Machine-learning estimates, not calculations

ML-estimated r²SCAN+rVV10 predicts that the CeO<sub>2</sub>(111)/Xe(111) interface has an ideal work of separation of 0.17 J m⁻².

ML-estimated r²SCAN+rVV10 predicts that rhombohedral BaSnF6 (10-10) with a tetragonal RbAlF4 (001) overlayer has an ideal work of separation of 0.19 J m⁻².

ML-estimated r²SCAN+rVV10 predicts that Tl(0001) deposited on Si<sub>3</sub>N<sub>4</sub>(10−10) (α-silicon nitride structure) (remark: this method failed its lab check) has an ideal work of separation of 1.08 J m⁻².

ML-estimated r²SCAN+rVV10 gives I-42m Cu2ZnGeSe4(001) on Pnma NaMgF3(101) an ideal work of separation of 0.46 J m⁻².